Predictions of a model fitted to DFT for known or invented materials:

non-crystalline Fe0.61Co0.25Ta0.14 by ML-r2SCAN (remark: a learned potential made the glass) => density 9.8 g/cc
monoclinic Cu3AlF7 (#8) by ML-r2SCAN+U => plasma energy 0.5 eV
trigonal Zr3Sn2B4 (#164), (0001)-oriented surface by ML-r2SCAN => electron work function 5.0 eV
trigonal HfNb2N3 (#164), (10-12)-oriented surface by ML-r2SCAN+rVV10 => γ_surf 1.7 J m-2
amorphous Si60Al21Co19 oxynitride with 5% N by ML-r2SCAN+rVV10 (remark: a learned potential made the glass) => E_form -2.7 eV per atom
crystalline W3MoC4 on amorphous HfO2 by ML-r2SCAN (remark: a learned potential made the glass) => unrelaxed work of adhesion 1.6 J m-2
MoS4 (P4/mcc) by ML-r2SCAN+rVV10 => E_f -0.4 eV per atom
triclinic FeVSb4C6O6Br26 (#1) by ML-HSE06 => estimated energy gap 2.5 eV